Estimated by a model fitted to DFT

- Fm-3m CoSi2(111) on Im-3m Li(110): surrogate r2SCAN+rVV10 work of separation 2.34 J/m^2